The numbers that follow are not calculations or measurements: all are machine-learned estimates of what the specified method would give. Some random noise has been added.

System: one O atom in place of a host Ge atom paired with substitutional P on the Si site at nearest-neighbour distance in SiGe, ordered as zinc blende (the real alloy is random); functional: ML-predicted HSE06; binding energy (cost of moving the two defects far apart, all species neutral): 1.2 eV.
Turning to the first-neighbour pair formed by a single Zn interstitial and Ga on the Si sublattice in SiGe, the ML-predicted HSE06 neutral-pair binding energy (positive when the pair is more stable than its separate neutral parts) amounts to 1.5 eV.
With ML-predicted HSE06, the binding energy (drop in energy from two distant neutral defects to one neutral pair) for the Ru interstitial immediately neighbouring substitutional Mn on the Ge site in SiGe, ordered as zinc blende (the real alloy is random) is 2.1 eV.
The table lists the ML-predicted HSE06 neutral-pair binding energy for Hf on the Ge sublattice directly beside In occupying one Si site in SiGe as -0.11 eV.
The ML-predicted HSE06 result for the pair binding strength (energy by which the neutral pair lies below its separate neutral constituents) of Ru on a host lattice site and a single As atom replacing Si on neighbouring sites in Si (Fd-3m) is about 1.33 eV.
The pair binding energy (energy of the isolated neutral defects minus that of the neutral pair) obtained with ML-predicted HSE06 for a pair of adjacent defects in SiGe comprising Sn at a site normally held by Si and one Li atom in place of a host Ge atom is 1.0 eV.
When one B atom in an interstitial position next to Na on the Si sublattice in Si (Fd-3m) is treated with ML-predicted HSE06, the pair dissociation energy (energy needed to split the neutral pair into isolated neutral defects) is 4.8 eV.
